Surrogate-model predictions

{"compound": "monoclinic HfO2", "space_group": "P21/c", "system": "Se on O's site next to W on Hf's site", "method": "estimated HSE06", "remark": "shallow levels aren't counted", "trap level Et − Ev (+4/+2) [eV]": 1.24}
{"compound": "α-Al₂O₃", "system": "zirconium–yttrium defect pair (Zr_{Al}–Y_{Al})", "method": "ML-estimated HSE06", "remark": "shallow levels aren't counted", "trap level Et − Ev (+1/0) [eV]": 5.96}
{"compound": "wurtzite AlN", "space_group": "#186", "system": "tellurium–sulfur defect pair (Te_{N}–S_{N})", "method": "estimated HSE06", "remark": "shallow levels aren't counted", "trap level Et − Ev (+1/0) [eV]": 4.96}